Values estimated by a neural network for possibly hypothetical materials:

Calculations on Ca3Hf2MgF16 (space group C2/c) with ML-r²SCAN yield an IIR of the strongest band of 876 km/mol.
Calculations on Cu2S4TiZn (space group Pc, no. 7) with ML-r²SCAN yield an IIR of the strongest band of 591 km/mol.
With ML-r²SCAN, we obtain for FeO3P (space group R3m, no. 160) an IIR of the strongest band of 1650 km/mol.
Calculations on O6SbSrTa (space group P-31c, no. 163) with ML-r²SCAN yield an IIR of the strongest band of 2741 km/mol.
Calculations on ErNaO2 (space group C2/c, no. 15) with ML-r²SCAN yield an IIR of the strongest band of 686 km/mol.
Calculations on Ag2In2S6Sn (space group Cc, no. 9) with ML-r²SCAN yield an IIR of the strongest band of 344 km/mol.
Calculations on HgLi2O4Si (space group Pmn21, no. 31) with ML-r²SCAN yield an IIR of the strongest band of 907 km/mol.
Calculations on K2NiO2 (space group Cmc21) with ML-r2SCAN+U yield an IIR of the strongest band of 681 km/mol.
Calculations on Co2Ce2S7 (space group I41/amd) with ML-r2SCAN+U and HSE06 yield an IIR of the strongest band of 1543 km/mol.
Calculations on O13Ta2Te4 (space group Pc, no. 7) with ML-r²SCAN yield an IIR of the strongest band of 2786 km/mol.
Calculations on GeNbO11RbY4 (space group P-1, no. 2) with ML-r²SCAN yield an IIR of the strongest band of 1481 km/mol.
With ML-r2SCAN+rVV10 and r2SCAN, we obtain for Cl5Cs2In (space group Pnma, no. 62) an IIR of the strongest band of 163 km/mol.
Calculations on HKO4Se (space group P21/c, no. 14) with ML-r²SCAN yield an IIR of the strongest band of 1416 km/mol.
With ML-r2SCAN+rVV10 and r2SCAN, we obtain for BaBi4Mg3Te10 (space group Cm, no. 8) an IIR of the strongest band of 1023 km/mol.
With ML-r²SCAN, we obtain for YZr2Co2NiSb3 (space group Imm2) an IIR of the strongest band of 1003 km/mol.
With ML-r2SCAN and HSE06, we obtain for RbH2PO4·H2O (space group P21/c) an IIR of the strongest band of 4280 km/mol.